Approximate values: calculated results with some random noise added.

For In on Ga's site next to interstitial Li in wurtzite GaN (P63mc), the pairing energy (isolated defects minus complex) for neutral pair from neutral constituents at the approximate HSE06 level of theory is 0.2 eV.
We report the approximate HSE06 pairing energy (isolated defects minus complex) for neutral pair from neutral constituents for Al on C's site next to N on C's site in C (Fd-3m) as about 6.4 eV.
We report the approximate HSE06 pairing energy (isolated defects minus complex) for neutral pair from neutral constituents for a Si atom occupying an Al lattice site neighboring a Ge atom occupying an Al lattice site in wurtzite AlN as about 2.06 eV.
Based on approximate HSE06, the pairing energy (isolated defects minus complex) for neutral pair from neutral constituents for F on O's site next to N on O's site in θ-Al2O3 (C2/m) is estimated at 4.15 eV.
With the approximate HSE06 functional, the pairing energy (isolated defects minus complex) for neutral pair from neutral constituents for a Si atom occupying a La lattice site neighboring a Ge atom occupying a La lattice site in A-type La2O3 works out to about 2.68 eV.
Note on a Mn atom occupying a Ga lattice site neighboring an Al atom occupying a Ga lattice site in wurtzite GaN (#186): pairing energy (isolated defects minus complex) for neutral pair from neutral constituents with approximate HSE06 is 0.17 eV.
Result for P on a lattice site neighboring As on a lattice site in diamond (C) (remark: As_C–P_C(0) has rearranged away from the named sites; the host may rearrange around As_C–P_C(0)), approximate HSE06 level, pairing energy (isolated defects minus complex) for neutral pair from neutral constituents: 1.58 eV.
For reference, the approximate HSE06 pairing energy (isolated defects minus complex) for neutral pair from neutral constituents for a Nb atom occupying a Ti lattice site neighboring a F atom occupying an O lattice site in rutile TiO2 (remark: sensitive to the host's soft mode) is -0.19 eV.
Approximate HSE06 | interstitial N neighboring a N atom occupying a C lattice site in 4H-SiC (#186) (remark: N_i can rearrange into a lower defect) | pairing energy (isolated defects minus complex) for neutral pair from neutral constituents | about 2.53 eV
When B on Si's site next to interstitial H in α-quartz SiO2 (P3221) is treated with approximate HSE06, the pairing energy (isolated defects minus complex) for neutral pair from neutral constituents is 6.00 eV.
The approximate HSE06 value of the pairing energy (isolated defects minus complex) for neutral pair from neutral constituents for a missing Zr atom neighboring a W atom occupying a Hf lattice site in ordered Hf0.5Zr0.5O2 (#7, compositionally ordered alloy) (remark: v_Zr(0) can rearrange into a lower defect; the host may rearrange around v_Zr(0); v_Zr can rearrange into a lower defect; a level of W_Hf–v_Zr may be missing) is about 4.72 eV.
For the pairing energy (isolated defects minus complex) for neutral pair from neutral constituents for a Ti atom occupying an In lattice site neighboring a Ge atom occupying an In lattice site in bixbyite In2O3, the approximate HSE06 value is -0.48 eV.
In the case of a Sr atom occupying a Hf lattice site neighboring a Si atom occupying a Hf lattice site in HfO2 (#29) (remark: the host may rearrange around Si_Hf–Sr_Hf(0)), the pairing energy (isolated defects minus complex) for neutral pair from neutral constituents from approximate HSE06 is 1.50 eV.
Applied to Mo on W's site next to P on Se's site in 2H-WSe2 (P63/mmc), approximate HSE06 gives the pairing energy (isolated defects minus complex) for neutral pair from neutral constituents as 0.3 eV.
For reference, the approximate HSE06 pairing energy (isolated defects minus complex) for neutral pair from neutral constituents for a missing In atom neighboring a Li atom occupying a Zn lattice site in ZnGaInO4 (#10, compositionally ordered alloy) (remark: Li_Zn–v_In(0) can rearrange into a lower defect; the host may rearrange around Li_Zn–v_In(0); Li_Zn–v_In can rearrange into a lower defect; the host may rearrange around v_In(0)) is 1.3 eV.
Applied to interstitial H neighboring a missing Ca atom in fluorite CaF2 (remark: the host may rearrange around v_Ca(0)), approximate HSE06 gives the pairing energy (isolated defects minus complex) for neutral pair from neutral constituents as about 6.82 eV.
The approximate HSE06 functional places the pairing energy (isolated defects minus complex) for neutral pair from neutral constituents for S on As's site next to Si on In's site in CuAu-I ordered InGaAs2 (P-4m2, an ordered alloy) at -0.68 eV.
